{"formula": "hexagonal Na6 O12 Te2 W1", "sg": "P-62m, No. 189", "xc": "ML-DFT (r2SCAN)", "elastic constant (C33) [GPa]": 140}